ML-r2SCAN with HSE06 band edges predicts that Si on As's site in VRuAs (F-43m) (remark: further charges may be stable) has a (0/1−) acceptor level below the conduction band of 1.11 eV. ML-r2SCAN+rVV10 predicts that Pm-3n Nb3Te(111) on Fm-3m NbN(100) has a junction contact potential of 0.48 eV. ML-r2SCAN+rVV10 predicts that SmRh(110) [Pm-3m] on BaZnOS(001) [Cmcm] has an interface dipole potential of 0.46 eV. ML-r2SCAN gives LaCaPO4 (Cmcm) a highest polar LO phonon frequency of 967 cm⁻¹.